ML estimates for possibly hypothetical materials (not simulated directly):

ML-r²SCAN run on BaSrSc₂Ge₄ (Immm) finished: resistivity at 300 K = 96 μΩ cm
ML-r²SCAN+rVV10 run on Ag (111) (Fm3̄m) on top of Zr₂Se (110) (Pnnm) (remark: this method failed a lab check) finished: work of separation = 2.29 J/m²